Estimates, from a fitted model

ML-estimated formation energy [eV per atom]
Cs₂TmAgBr₆ (cesium thulium silver bromide) -1.88
Ca₀.₈₇B₁.₈₅Si₀.₁₅ -0.45
gallium trihydride 0.17
tetragonal ruthenium tetrabromide (space group I4₁/amd) -0.40
YBrS -2.33
Rb₂GeI₆ -0.92
iodine trifluoride -1.33
Be2As3Cl13 -1.03
scandium monoboride -0.80
tellurium tetrabromide -0.39
N₃PO₆ -0.65
K₆RbZn₃Cl₁₃ (potassium rubidium zinc chloride) -2.00
nickel dioxide -0.77
SrLi₂Mg₂Ge₂O₈ -2.60
BaSmO3 -3.28
K2TiI6 -1.22
CaMg intermetallic -0.11
YbIr3 -0.50
LiH₂ClO₃ -0.77
VClF₁₂ -1.73
Y₃Mg₄N₂Cl₁₁ -2.23
KBrO₂Sn₂ -1.54
Ca₃O₄ (calcium oxide) -2.89
Te₆Ag₈Sn -0.17